Surrogate-model predictions

[ML-predicted HSE06] h-BN, interstitial Mn beside a B vacancy (remark: shallow levels aren't counted): CBM-referenced depth of ε(-1/-2) = 0.45 eV
[estimated HSE06] monoclinic HfO2, first-neighbour pair formed by one In atom in place of a host Hf atom and interstitial Na (remark: shallow levels aren't counted): depth of the +1/0 level below the CBM = 5.36 eV